Properties predicted by machine learning for real and hypothetical materials (not simulated directly)

Crystal & Symmetry & Method & Remark & Net moment [μB per atom] \\
\hline
HoInC & Pmmn & ML-r²SCAN+rVV10 & 4f moments left out & 0.000 \\
Y4Mg3Ga & P4/mmm, #123 & ML-r2SCAN & - & 0.002 \\